orthorhombic Mn2Be4CuRu (Cmme); ML-DFT-r2SCAN; K0 146 GPa
Hg2MnSeS2 (P-6m2); ML-r2SCAN+rVV10; K0 48 GPa
Zr4Ga7Ni12N (Pmmm); ML-DFT-r2SCAN; K0 176 GPa
orthorhombic TlTi6O4W4 (Pmmn); ML-DFT-r2SCAN; K0 166 GPa
tetragonal TlSn17Te14Rh3Se2S2 (I4/mmm); ML-r2SCAN+rVV10; K0 50 GPa
triclinic Y10Si4GeRu4 (P-1); ML-DFT-r2SCAN; K0 85 GPa
monoclinic CdIn4C4H10F12 (C2); ML-DFT-r2SCAN; K0 43 GPa
rhombohedral Fe2W2O9 (R-3c); ML-r2SCAN+U; K0 145 GPa